InN–In0.125Al0.125Ga0.75N heterointerface, coherently strained to (0001)-oriented GaN; ML-HSE06 with spin–orbit coupling (remark: this method failed a lab check); electron barrier from the first layer into the second: 1.1 eV
GdBi3O4Cl4 (P4mm); ML-HSE06; predicted band gap: 3.4 eV
Pm-3m YPt3(111) on P4/nmm PbClF(001); ML-r2SCAN+rVV10 (remark: this method failed a lab check); work of separation: 0.9 J/m²
amorphous Si58Ta35Ti7 oxynitride with 20% N; ML-r2SCAN (remark: a learned potential made the glass); formation energy: -2.5 eV/atom